Machine-learning estimates, not calculations

{"compound": "wurtzite GaN", "space_group": "P6_3mc", "system": "defect pair of vanadium at an interstitial site and substitutional Mg on the Ga site", "method": "ML-HSE06", "association energy (neutral defects, > 0 is attractive) [eV]": 3.69}